# A fitted model's guesses for possibly hypothetical materials

We ran ML-r2SCAN+rVV10 on melt-quenched amorphous hafnium zirconium oxynitride (Hf₀.₉₅Zr₀.₀₅O₀.₈₇₈N₀.₇₄₈) (remark: a learned potential made the glass) and found that its Young's modulus is 166 GPa.
When amorphous Si61P25Ti14 oxide is calculated with ML-r2SCAN+rVV10 (remark: a learned potential made the glass), the Young's modulus is 61 GPa.